Estimates for ideal, clean interfaces

crystal  functional  remark  result
α-GaF3(10-14) on a cubic K2SnCl6(110) substrate  surrogate r2SCAN+rVV10  -  separation work 0.6 J/m2
tetragonal MnO2(100) on a chalcopyrite-type CuPN2(101) substrate  surrogate r2SCAN+rVV10  -  separation work 1.62 J/m2
ZnAl2O4(001) (spinel structure)/Cr(110) interface  surrogate r2SCAN+rVV10  this method failed a lab check: a work of adhesion's change between two substrates  ideal work of separation (W_sep) 1.58 J/m2
cubic BaNbO3(100) on a cubic NiAl(111) substrate  surrogate r2SCAN+rVV10  -  separation work 2.14 J/m2